Cr35SrN18(010) slab [P1]
functional: ML-r2SCAN
surface formation energy: 1.7 J/m2